| compound | symmetry | method | F_vib including zero-point energy at 1000 K [meV/atom] |
|---|---|---|---|
| SrCa3CoAs3O9 | R-3m, rhombohedral | ML-r2SCAN+U | -264 |
| Cs2HfBrCl5 | I4mm, tetragonal | ML-r2SCAN+rVV10 | -497 |
| SrLaPu2Ni2O12 | C2/c, monoclinic | ML-r²SCAN | -250 |
| CuBiO2 | P-4m2 | ML-r²SCAN | -341 |
| AgSi2Te4 | Fd-3m, cubic | ML-r2SCAN+rVV10 | -467 |
| gold monosulfide | I4/mcm, tetragonal | ML-r2SCAN+rVV10 | -421 |
| Ra2ZnSbN | P21/m | ML-r2SCAN+rVV10 | -480 |
| Sr3Ga3NbGe2O14 | P321, trigonal | ML-r²SCAN | -231 |